All results below come from a machine-learned surrogate that estimates what the named method would give; none is a calculation or measurement. Some random noise has been added.

Method: ML-DFT-r2SCAN; property: bulk-to-interface transfer energy (dopant energy at the best interface site minus that in the semiconductor); structure: the Mo (bcc)/Ge(111) interface with the Hf interstitial (remark: an idealized interface); value: about -3.2 eV.
In this work, the segregation energy (best interface site versus semiconductor bulk, negative values favour pile-up) for a single H interstitial where Nb3In (relaxed from COD 1538629) meets Si(111) (remark: an idealized interface) at the ML-DFT-r2SCAN level is about -1.2 eV.
As for the Na interstitial placed at the Ca-on-Si(110) interface (remark: an idealized interface), the segregation energy (negative when the best interface site is more stable than a site inside the semiconductor) with ML-DFT-r2SCAN comes out at -1.76 eV.
ML-DFT-r2SCAN bulk-to-interface transfer energy (dopant energy at the best interface site minus that in the semiconductor) for Al on a host lattice site at the Si(111) face beneath a layer of CuAl (remark: an idealized interface): about -1.4 eV.
According to ML-DFT-r2SCAN, the segregation energy per atom (most stable interface position minus a position inside the semiconductor) for substitutional Ga placed at the Lu (hcp)-on-Si(110) interface (remark: an idealized interface) equals about -1.04 eV.
The ML-DFT-r2SCAN result for the interfacial segregation energy of P on a host lattice site at the interface between La3In (relaxed from COD 1538828) and Si(100) (remark: an idealized interface) is about -1.5 eV.
ML-DFT-r2SCAN predicts the minimum segregation energy (interface minus semiconductor interior, at the most favourable site) for the Al interstitial at an interface site in the Lu3Si5/Ge(110) stack (remark: an idealized interface) to be -2.7 eV.
Using ML-DFT-r2SCAN, we find that the segregation energy (minimum dopant energy over interface sites minus its energy within the semiconductor) for one Ag atom in an interstitial position at an interface site in the Pt2Ge/Si(111) stack (remark: an idealized interface) is about -1.8 eV.
The ML-DFT-r2SCAN data give the dopant segregation energy (positive if the dopant prefers the semiconductor interior to every interface site) for a single N atom replacing Si sitting between the HfZn2 film and the Si(100) surface (remark: an idealized interface) as about -2.2 eV.
In the ML-DFT-r2SCAN description of the Zn_i defect at the interface that Si(110) forms with CoSi (FeSi type) (remark: an idealized interface), the minimum segregation energy (interface minus semiconductor interior, at the most favourable site) is about -2.3 eV.
The ML-DFT-r2SCAN value of the best-site segregation energy for an interstitial B atom at the interface that Si(100) forms with HfRh (remark: an idealized interface) is about -3.17 eV.
For the best-site segregation energy (interface minus semiconductor interior) of the TaN/Ge(111) heterointerface hosting Be at a site normally held by Ge (remark: an idealized interface), ML-DFT-r2SCAN yields -1.3 eV.
For reference, the ML-DFT-r2SCAN dopant segregation energy (best interface site relative to the semiconductor interior, negative if the interface is preferred) for a single Au interstitial sitting between the NbGe2 film and the Si(100) surface (remark: an idealized interface) is about -2.69 eV.
Applied to C substituting for Ge at the interface of Ge(111) with an overlayer of ZrSi (FeB type) (remark: an idealized interface), ML-DFT-r2SCAN gives the interface segregation energy as -1.5 eV.
Here the segregation energy (energy change on moving the dopant from inside the semiconductor to its most stable interface site) for S on the Ge sublattice in the interfacial region of Mo3Si (A15)/Ge(110) (remark: an idealized interface) is given by ML-DFT-r2SCAN as -3.10 eV.
In this work, the dopant segregation energy for the As_Si substitutional defect at the Si(110) face beneath a layer of PdSn4 (remark: an idealized interface) at the ML-DFT-r2SCAN level is -1.1 eV.
Going by ML-DFT-r2SCAN, the best-site segregation energy for an interface between Y2O3 and Si(100) containing an extra B atom between lattice sites (remark: an idealized interface; a learned potential made the glass) should be -1.7 eV.
